Estimates, from a fitted model

For each compound: ML-estimated bulk modulus K [GPa]; ML-estimated heat of formation [eV/atom]; ML-estimated shear modulus [GPa]; ML-estimated heat conductivity [W m⁻¹ K⁻¹]; ML-estimated mean atomic volume [Å³]
Sb4S9, 25 -0.23 16.3 1.86 23.9
Pb0.846Ga0.094Au1.94Ag0.12, 100 -0.04 18.5 16.9 20.1
V2Ga10.1Al10.1, 90 -0.15 39.7 17.6 16.69
Ca3Zn3Fe6P8, 78 -0.70 50 3.84 16.13
MnPd2, 140 -0.35 58 45.9 14.94
K4LiLa2Br10Cl, 18 -2.17 8.5 0.56 33.0
PRhO4, 90 -1.79 60 12.2 11.41
Si(V3S4)2, 100 -1.08 55 2.81 15.92
K2CeI5, 13 -1.72 6.4 0.59 43.8
Pb2K2Al4O11, 80 -2.42 40.9 3.42 13.90
Co1.7Pd0.3Ga, 170 -0.29 66 16.8 12.27
Mn3Ge2O8, 140 -2.01 58 3.64 10.93
KNb9MnCl25, 30 -1.58 15.7 1.74 22.8
europium(II) molybdate, 90 -2.76 41.4 3.94 13.87
Zn2Ge, 71 -0.04 36.2 21.4 17.98
TbBrO, 48 -3.27 28.5 3.14 20.0
AsSe2, 17 -0.11 11.5 1.68 26.0
TmP2, 90 -1.14 58 4.30 19.12
PdF, 90 -0.97 24.2 31.1 13.52
TiV3Rh, 190 -0.32 69 18.4 14.25
Cd(BrO3)2, 25 -0.33 14.7 1.68 15.61
Ca2AlReO6, 180 -2.83 87 4.42 10.94
AsO2F, 28 -1.60 23.0 5.9 12.63
YFeBi (F-43m, no. 216), 76 -0.50 39.0 2.90 22.9
MnPd1.75Ni5.25, 170 -0.15 72 65 12.26
Rh3C, 270 -0.01 94 22.1 11.96
YRu4Si1.2P10.8, 170 -0.68 101 6.8 15.25
AlSCl, 19 -1.59 13.1 3.09 22.9
KCoCl3, 22 -1.56 10.0 1.18 24.3
FeCo2TeCl13, 14 -0.85 7.9 1.20 25.6
MoS1.67Se0.33, 54 -0.96 38.8 41.3 18.15
ZrInFeC, 140 -0.42 65 10.5 14.79